Hf15WO24 (space group P1) by ML-r2SCAN+U => electron effective mass 3.6 m0
Y$_3$ScZnIr$_2$S$_{11}$ (space group P2$_1$3) by ML-r2SCAN+rVV10 => electron effective mass 2.48 m0
Ba$_4$Ta$_2$O$_9$ (space group P6$_3$/m) by ML-HSE06 with spin-orbit coupling where it matters, over all directions => electron effective mass 0.97 m0
Rb2MnSe2S (space group P-1) by ML-r2SCAN+rVV10 => electron effective mass 3.2 m0
ZnGaSnP$_3$ (space group I$\bar{4}$2d) by ML-HSE06 with spin-orbit coupling where it matters, over all directions => electron effective mass 0.243 m0
Na$_2$Fe$_3$(SO$_4$)$_3$ (space group C2/c) by ML-r2SCAN+U => electron effective mass 13.0 m0
KH$_2$F (space group Pmmn) by ML-r2SCAN+rVV10 => electron effective mass 0.93 m0
K$_3$WO$_3$F$_3$ (space group R$\bar{3}$) by ML-r2SCAN meta-GGA => electron effective mass 5.0 m0
CsAsSe3 (space group P21) by ML-r2SCAN meta-GGA => electron effective mass 0.69 m0
KNa$_7$Ce$_4$Mn$_4$S$_{16}$ (space group P222$_1$) by ML-r2SCAN meta-GGA => electron effective mass 29 m0
Cs$_2$RuBr$_2$Cl$_4$ (space group I4/mmm) by ML-r2SCAN+U+rVV10 => electron effective mass 13.5 m0
Hf$_2$SnO$_5$ (space group I$\bar{4}$3m) by ML-r2SCAN+rVV10 => electron effective mass 0.85 m0
VAlO$_3$ (space group P2$_1$/m) by ML-r2SCAN+U => electron effective mass 7.6 m0
Li$_3$Ga$_3$Fe$_3$H$_{18}$Ir$_4$ (space group F$\bar{4}$3m) by ML-r2SCAN meta-GGA => electron effective mass 1.41 m0
Rb$_6$CdGe$_2$Sb$_4$Br$_{24}$ (space group C2/m) by ML-r2SCAN+rVV10 => electron effective mass 0.50 m0
Rb$_2$LiVCl$_6$ (space group C2/m) by ML-r2SCAN+U+rVV10 => electron effective mass 12.2 m0
ZnZrWO$_6$ (space group Pbam) by ML-r2SCAN meta-GGA => electron effective mass 1.90 m0
Cs$_2$SnP$_2$Se$_6$ (space group P4/mcc) by ML-r2SCAN+rVV10 => electron effective mass 0.55 m0
Cd$_6$GeO$_8$ (space group Fm$\bar{3}$m) by ML-r2SCAN meta-GGA => electron effective mass 0.183 m0
C$_{18}$H$_{14}$AgCl$_2$PS (space group P$\bar{1}$) by ML-r2SCAN+rVV10 => electron effective mass 5.6 m0
Mg2PbAs2 (space group P-3m1) by ML-r2SCAN+rVV10 => electron effective mass 0.220 m0
Be$_2$SnSe$_4$ (space group P1) by ML-r2SCAN meta-GGA => electron effective mass 0.51 m0
tetragonal double perovskite strontium zinc tungstate by ML-r2SCAN meta-GGA => electron effective mass 2.15 m0
KLiHfCl6 (space group P-31c) by ML-r2SCAN+rVV10 => electron effective mass 10.6 m0
tristrontium tungstate (space group Cmcm) by ML-r2SCAN meta-GGA => electron effective mass 1.13 m0
MgTl$_5$Ga$_3$I$_{10}$ (space group C2/m) by ML-r2SCAN+rVV10 => electron effective mass 0.39 m0
SrSb$_2$PbF$_{14}$ (space group P1) by ML-r2SCAN+rVV10 => electron effective mass 1.29 m0
K5Rb4Bi4Au3 (space group P4/mnc) by ML-r2SCAN+rVV10 => electron effective mass 0.30 m0
Cs$_4$IS$_5$ (space group P3) by ML-r2SCAN+rVV10 => electron effective mass 2.25 m0
Ac$_3$V$_3$CrInO$_{12}$ (space group R3) by ML-r2SCAN meta-GGA => electron effective mass 4.2 m0
Ca$_2$PtHfSi$_2$O$_{10}$ (space group P1) by ML-HSE06 with spin-orbit coupling where it matters, over all directions => electron effective mass 1.69 m0
Zn$_2$Al$_2$O$_5$ (space group P2$_1$) by ML-r2SCAN meta-GGA => electron effective mass 0.38 m0